Estimated by a model fitted to DFT

formula & space group & system & functional & result \\
\hline
cubic Y$_2$O$_3$ & - & (Ca$_{Y}$–C$_{O}$) defect complex & ML-estimated HSE06 hybrid DFT & association energy for C$_{O}$ (q = +4) + Ca$_{Y}$ (q = -1) ⇌ (C$_{O}$-Ca$_{Y}$) (q = +3) (positive means attraction) 1.76 eV \\
rhombohedral LaAlO$_3$ & - & (Sr$_{Al}$–Li$_{La}$) defect complex & ML-estimated HSE06 hybrid DFT & association energy for Li$_{La}$ (q = -1) + Sr$_{Al}$ (q = 0) ⇌ (Li$_{La}$-Sr$_{Al}$) (q = -1) (positive means attraction) 1.81 eV \\
h-BN & P6$_3$/mmc & (N$_{B}$–Cd$_{B}$) defect complex & ML-estimated HSE06 hybrid DFT & association energy for Cd$_{B}$ (q = 0) + N$_{B}$ (q = +1) ⇌ (Cd$_{B}$-N$_{B}$) (q = +1) (positive means attraction) 2.05 eV \\
molybdenite (MoS$_2$) & P6$_3$/mmc & (Mg$_{Mo}$–Ge$_{Mo}$) defect complex & estimated HSE06 hybrid DFT & association energy for Ge$_{Mo}$ (q = -1) + Mg$_{Mo}$ (q = -2) ⇌ (Ge$_{Mo}$-Mg$_{Mo}$) (q = -3) (positive means attraction) -0.32 eV \\
3C-SiC & - & substitutional vanadium impurity at the carbon site neighboring a carbon antisite on the silicon site & ML-HSE06 hybrid DFT & association energy for neutral defects (positive means attraction) 2.06 eV \\
α-quartz SiO$_2$ & P3$_2$21 & (Cu$_{i}$–V$_{O}$) defect complex & estimated HSE06 hybrid DFT & association energy for neutral defects (positive means attraction) 1.78 eV \\
rutile TiO2 & P42/mnm & C on O's site next to Nb on Ti's site & ML-estimated HSE06 hybrid DFT & association energy for C$_{O}$ (q = -2) + Nb$_{Ti}$ (q = +1) ⇌ (C$_{O}$-Nb$_{Ti}$) (q = -1) (positive means attraction) 0.3 eV \\
wurtzite AlN & - & (Y$_{Al}$–K$_{Al}$) defect complex & ML-predicted HSE06 hybrid DFT & association energy for K$_{Al}$ (q = +1) + Y$_{Al}$ (q = 0) ⇌ (K$_{Al}$-Y$_{Al}$) (q = +1) (positive means attraction) 0.21 eV \\
m-HfO$_2$ & - & (N$_{i}$–As$_{O}$) defect complex & estimated HSE06 hybrid DFT & association energy for As$_{O}$ (q = +5) + N$_{i}$ (q = +2) ⇌ (As$_{O}$-N$_{i}$) (q = +7) (positive means attraction) -0.94 eV \\
cuprite (Cu$_2$O) & - & (Zn$_{Cu}$–Br$_{O}$) defect complex & surrogate HSE06 hybrid DFT & association energy for neutral defects (positive means attraction) 1.43 eV \\
m-ZrO$_2$ & - & (P$_{O}$–Hf$_{Zr}$) defect complex & estimated HSE06 hybrid DFT & association energy for Hf$_{Zr}$ (q = 0) + P$_{O}$ (q = -1) ⇌ (Hf$_{Zr}$-P$_{O}$) (q = -1) (positive means attraction) 0 eV \\
cubic diamond (C) & - & (Si$_{C}$–N$_{C}$) defect complex & ML-predicted HSE06 hybrid DFT & association energy for neutral defects (positive means attraction) 1 eV \\